Likewise, K2Cu2GeS4 possesses an ML-estimated band gap of 1.07 electronvolts.